Surrogate-model predictions for materials that may not exist.

ML-r²SCAN+rVV10 predicts that Sb₀.₅₂Ge₀.₂₆S₀.₂₂ glass (remark: a learned potential made the glass) has a Young's modulus of 35.1 GPa.

ML-r²SCAN+rVV10 predicts that Hf₀.₅₈Ti₀.₃₃Ba₀.₀₉O₁.₉₁ glass (remark: a learned potential made the glass) has a Young's modulus of 122 GPa.

ML-r²SCAN+rVV10 predicts that Al₀.₄₆Si₀.₃₆La₀.₁₈O₁.₆₈ glass (remark: a learned potential made the glass) has a Young's modulus of 92 GPa.

ML-r²SCAN+rVV10 predicts that Sn₀.₇₃Ge₀.₁₈In₀.₀₉O₁.₉₆ glass (remark: a learned potential made the glass) has a Young's modulus of 115 GPa.